Calculated results with some random noise added

approximate HSE06 hybrid DFT run on 4H-silicon carbide, complex formed by a Be-on-Si substitution and a H interstitial defect (Be_Si–Hᵢ) finished: E_bind (neutral defects, energy cost of separating the pair) = 4.15 eV
approximate HSE06 hybrid DFT run on monoclinic ZrO2 in P21/c, Cl on O's site next to La on Zr's site finished: E_bind (Cl_O• + La_Zr′ → (Cl_O-La_Zr)×, energy cost of separating the pair) = 0.57 eV
approximate HSE06 hybrid DFT run on wurtzite aluminum nitride in No. 186, complex formed by an O-on-N substitution and a Si-on-Al substitution (ON–SiAl) finished: E_bind (O_N′ + Si_Al• + e⁻ → (O_N-Si_Al)′, energy cost of separating the pair) = 1.85 eV
approximate HSE06 hybrid DFT run on CuAu-I ordered InGaAs2 in P-4m2, S on As's site next to Zn on Ga's site, an ordered alloy finished: E_bind (neutral defects, energy cost of separating the pair) = 1.22 eV